Estimates, from a fitted model

# ML-estimated heat of formation [eV/atom]; ML-estimated volume per atom [Å³]; ML-estimated thermal conductivity [W/(m K)]
K2LiDyBr6 (I4/mmm) is -2.08 32 0.59
Cu15Ge4 is -0.03 12.4 54
Cs2Se is -1.32 44 0.78
TlI3 is -0.34 41 0.444
ReH4PSe4 is -0.20 18.4 1.67
RbIn7 (R-3m) is -0.12 30 15.0
Tl4Sb13Rh6 is -0.31 24 8.4
TmAgSe2 is -1.34 24 0.91